Machine-learning estimates for real and hypothetical materials (not first-principles results).

ML-r²SCAN with HSE06 band edges run on Cu2Ga2Se3S in C2, Cr at the Ga position (remark: further charges may be stable) finished: (0/-) thermodynamic transition level above the valence band edge = 1.1 eV
ML-DD-RSH-CAM run on Rb3(CO3)F in R-3c, Ca on Rb's site (remark: further charges may be stable) finished: (0/-) thermodynamic transition level above the valence band edge = 8.3 eV
ML-r²SCAN with HSE06 band edges run on Na2HgO2 in I4/mmm, Li on Hg's site (remark: further charges may be stable) finished: (0/-) thermodynamic transition level above the valence band edge = 1.5 eV
ML-r²SCAN with HSE06 band edges run on Ge2MnO2(SeO3)2Cl in P21, O-on-Cl antisite defect (remark: further charges may be stable) finished: (0/-) thermodynamic transition level above the valence band edge = 1.7 eV
ML-r²SCAN with HSE06 band edges run on Zn2P2O7 in C2/m, N at the O position (remark: further charges may be stable) finished: (0/-) thermodynamic transition level above the valence band edge = 1.8 eV
ML-DFT-HSE06 run on WOCl4 in I4, O-on-Cl antisite defect (remark: further charges may be stable) finished: (0/-) thermodynamic transition level above the valence band edge = 1.6 eV
ML-DFT-HSE06 run on AgBi2Se3Cl in P21/m, O at the Cl position (remark: further charges may be stable) finished: (0/-) thermodynamic transition level above the valence band edge = 0.0 eV
ML-DFT-HSE06 run on OS in P-6m2, P at the S position (remark: further charges may be stable) finished: (0/-) thermodynamic transition level above the valence band edge = 1.8 eV